This document contains no calculations or measurements, only machine-learned estimates of what each named method would give. Some random noise has been added.

For a system consisting of a vacancy whose nearest neighbours include two Sn and one B in germanium, the ML-HSE06 total binding energy (fully separated minus clustered, neutral charge states throughout) is 1.40 eV.
The ML-HSE06 result for the neutral-pair binding energy of an extra C atom between lattice sites and Y on the Ge sublattice on neighbouring sites in germanium is 2.29 eV.
Estimated sequential binding energy (energy with which the preformed neutral cluster holds one further neutral interstitial) for the defect in silicon made by adding interstitial Mo to a single Se4V defect (ML-HSE06): 0.5 eV.
For the Ga4V cluster in silicon after capturing a single N interstitial, we find the ML-HSE06 interstitial trapping energy (energy before capture minus energy after, neutral charge states throughout) to be 3.9 eV.
For a pair of adjacent defects in SiGe (F-43m) comprising the Ag_i defect and a single Ta atom replacing Ge, the defect-pair binding energy (all species neutral, positive for attraction) expected from ML-HSE06 is about 1.0 eV.
What does ML-HSE06 give for the binding energy (separated minus paired, all defects neutral) of the Fe_Si substitutional defect next to one As atom in place of a host Ge atom in SiGe? 2.1 eV.
The ML-HSE06 functional places the binding energy (neutral pair relative to its separate neutral parts, positive if bound) for N occupying one Ge site and a single Se atom replacing Ge side by side in germanium at 2.6 eV.
